Surrogate-model predictions (not simulated directly)

CaAu2Si in Pnma by ML-DFT-r2SCAN -> real part of the relative permittivity at 633 nm 2.5
cubic Co3Al2Si2 in Pn-3m by ML-DFT-r2SCAN -> real part of the relative permittivity at 633 nm 3.5
orthorhombic Y6Ca5Au in Cmmm by ML-DFT-r2SCAN -> real part of the relative permittivity at 633 nm -6.2
hexagonal SnAsSe3 in P6_3mc by ML-DFT-r2SCAN -> real part of the relative permittivity at 633 nm 16.9
triclinic TaZn4FeCu2Au8 in P-1 by ML-DFT-r2SCAN -> real part of the relative permittivity at 633 nm -11.2
tetragonal Sr2Sc7Si in P-4m2 by ML-DFT-r2SCAN -> real part of the relative permittivity at 633 nm -3.2
orthorhombic Y6Ti2In in Immm by ML-DFT-r2SCAN -> real part of the relative permittivity at 633 nm -2.2
tetragonal ScIr4Sb2 in P4_2/mnm by ML-DFT-r2SCAN -> real part of the relative permittivity at 633 nm 9.4